Approximate values from a learned model (not first-principles results)

Within ML-r2SCAN+rVV10, the (001) surface of CaCl2·4H2O (space group P21/c) (from the bulk band edges) is found to have an ionization potential of 7.6 eV. Within ML-DFT-r2SCAN, the (0 1 1) surface plane of Sr₃(AsO₄)₂ (space group P1̄) (from the bulk band edges) is found to have an ionization potential of 6.3 eV.